Rough figures, taken from calculations and perturbed at random

Task: estimate the approximate HSE06 result for interstitial O in polar orthorhombic HfO2 in Pca21.
Answer: 0/-2 thermodynamic level below the CBM 3.96 eV

Task: estimate the approximate HSE06 result for a nearest-neighbor pair of a H atom at an interstitial site and a vacant O site in α-Al2O3 in R-3c (remark: the atom fills the vacancy).
Answer: distance of the +3/+1 level below the conduction band 5.89 eV